Surrogate-model predictions

1. germanium, +4 state of interstitially diffusing Hf: estimated r2SCAN long-range migration barrier 1.57 eV
2. Y3Al5O12 (space group Ia-3d), As_int [-1], garnet: estimated HSE06 migration barrier 0.73 eV
3. C (space group Fd-3m), 0 state of the interstitial Mg atom, diamond-cubic: ML-predicted HSE06 migration barrier 1.99 eV
4. SiC (space group P63mc), -2 state of Sn_C bound to a nearest-neighbour C vacancy, 4H: ML-predicted r2SCAN long-range migration barrier 4.64 eV
5. Sc2O3 (space group Ia-3), Cu_i, q = 0, bixbyite: estimated HSE06 activation energy for migration 0.76 eV
6. AlAs (space group F-43m), B atom at an interstitial site in charge state +3, zinc-blende: estimated HSE06 migration enthalpy 0.88 eV
7. In2O3, Fe_In with a neighbouring V_In [+2], bixbyite: surrogate r2SCAN long-range migration barrier 2.82 eV
8. ZrSiO4 (space group I41/amd), Zn migration by the interstitial mechanism, zircon-type, charge 0: ML-estimated r2SCAN energy barrier for diffusion (excluding formation) 0.33 eV
9. zinc-blende ZnTe, +4 state of mobile interstitial Mo: ML-r2SCAN migration barrier 1.5 eV
10. CdTe (space group F-43m), W_i(+3), zinc-blende: ML-estimated r2SCAN migration enthalpy 1.2 eV
11. CoSi2 (space group Fm-3m), Bi hopping via vacancies, fluorite-type, on Si's site, paired with a vacancy of Si: ML-predicted r2SCAN migration enthalpy 2.31 eV
12. monoclinic ZrO2, -6 state of the Zn_Zr–V_Zr complex: ML-r2SCAN activation energy for migration 2.04 eV
13. Si (space group Fd-3m), As hopping via vacancies, diamond-cubic, on Si's site, paired with a vacancy of Si, charge +1: ML-estimated HSE06 diffusion barrier 1.1 eV
14. orthorhombic YF3, Br on interstitial sites [-1]: ML-predicted r2SCAN energy barrier for diffusion (excluding formation) 0.88 eV
15. Ga2O3 (space group C2/m), vacancy-mediated Zn diffusion, β-phase, on Ga's site, paired with a vacancy of Ga, charge -3: surrogate r2SCAN activation energy for migration 2.09 eV
16. SiO2 (space group P3221), migration of interstitial N, α-quartz, charge +1: surrogate r2SCAN migration barrier 1.38 eV
17. ZrN (space group Fm-3m), Mg migration by the vacancy mechanism, rock-salt, on N's site, paired with a vacancy of N: estimated r2SCAN activation energy for migration 3.65 eV
18. NiSi, N_Si bound to a nearest-neighbour Si vacancy, orthorhombic: ML-estimated r2SCAN hopping barrier for long-range diffusion 1.6 eV
19. BAs (space group F-43m), Ge interstitial with charge -2, zinc-blende: ML-estimated r2SCAN long-range migration barrier 1.64 eV
20. Si2N2O (space group Cmc21), interstitial iron diffusion, orthorhombic, charge +1: ML-estimated r2SCAN migration energy 0.48 eV
21. InGaZnO4, interstitial Si atom with charge +2, ordered crystalline: ML-r2SCAN migration barrier 1.31 eV
22. InGaAs2 (space group P-4m2), Ti migration by the interstitial mechanism, ordered zinc-blende, charge +3: ML-predicted HSE06 migration energy 1.29 eV
23. hafnon, HfSiO4, interstitial Ni atoms carrying total charge +1: ML-predicted r2SCAN migration barrier 0.47 eV
24. GaP (space group F-43m), N migration by the vacancy mechanism, zinc-blende, on P's site, paired with a vacancy of P, charge -1: ML-estimated r2SCAN long-range migration barrier 2.62 eV